Approximate values from a learned model for materials that may not exist

With ML-r²SCAN, we obtain for the (31-2) surface of Mg2Hf3N4 (C2/m) a work function of 2.53 eV.
With ML-r²SCAN, we obtain for the (101) surface of KTlSi2Br5F5 (P21/c) a surface energy of 0.08 J/m2.
With ML-r²SCAN, we obtain for GaTh3N5 (P4/ncc, no. 130) a hole mass of 0.95 m_e.
With ML-r2SCAN+rVV10 with HSE06 band edges, we obtain for an orthorhombic Zr3AlN (001)/orthorhombic CaZrO3 (100) Schottky contact (remark: this method failed a lab check) an electron barrier of 0.94 eV.
Calculations on CaLu2ZrS6 (C2/c, no. 15) with ML-r2SCAN+rVV10 yield a shear modulus of 30.8 GPa.
Calculations on Nb(110) on Y2Si2O7(110) (thortveitite structure) with ML-r2SCAN+rVV10 with HSE06 band edges yield an electron barrier of 1.79 eV.
Calculations on melt-quenched amorphous silicon sodium oxide (Na/(Si+Na) = 0.27) with ML-r2SCAN with HSE06's shift (remark: a learned potential made the glass; this method failed a lab check) yield a predicted Tauc gap of 6.20 eV.
With ML-r2SCAN+rVV10, we obtain for bcc Na (100)/BiTbO3 (110) [Pna2_1] (remark: this method failed a lab check) a work of separation of 0.96 J/m².
Calculations on Sr4BAs5S14 (I-4, no. 82) with ML-r2SCAN+rVV10 yield a mean lattice thermal conductivity with one isotope of each element at 300 K by the Boltzmann equation in r2SCAN of 0.37 W/(m K).
Calculations on Lu4Pd4C3S5 (C2/m, no. 12) with ML-r²SCAN yield an energy of formation of -1.13 eV/atom.
With ML-HSE, we obtain for HgInGaS2Se2 (C2, no. 5) an electronic permittivity of 6.41.
Calculations on melt-quenched amorphous Se-Sb (12 at.% Sb, balance Se) with ML-r2SCAN+rVV10 (remark: a learned potential made the glass) yield a Young's modulus of 13.6 GPa.
With ML-r2SCAN+rVV10, we obtain for Al3Sc (111) on C (110) (diamond structure) (remark: this method failed a lab check) a work of separation of 4.09 J/m².
Calculations on Sr5Pt2Au (I4/mcm, no. 140) with ML-r²SCAN yield a plasma energy in r2SCAN of 2.20 eV.
Calculations on amorphous Si62Mo29K9 oxide with ML-r2SCAN+rVV10 (remark: a learned potential made the glass) yield a Young's modulus of 45.6 GPa.
Calculations on CdI2O8 (P-3m1, no. 164) with ML-HSE yield a predicted band gap of 3.30 eV.